Q: What does ML-r2SCAN give for a-SiPON (31.6 at.% Si, 2 at.% P, 62.4 at.% O and 4 at.% N) (remark: a learned potential made the glass)?
A: The ε$_{s}$ is 4.07.

Q: What does ML-r2SCAN give for amorphous zirconium tungsten hafnium aluminum oxide (Zr$_{0.34}$W$_{0.28}$Hf$_{0.25}$Al$_{0.13}$O$_{2.215}$) (remark: a learned potential made the glass)?
A: The ε$_{s}$ is 15.3.

Task: estimate the ML-r2SCAN result for a-IGZO (In:Ga:Zn = 59:36:5) (remark: a learned potential made the glass).
Answer: ε$_{s}$ 14.5

Task: estimate the ML-r2SCAN result for a-Al-S-Se (48 at.% S and 4 at.% Se, balance Al) (remark: a learned potential made the glass).
Answer: ε$_{s}$ 9.4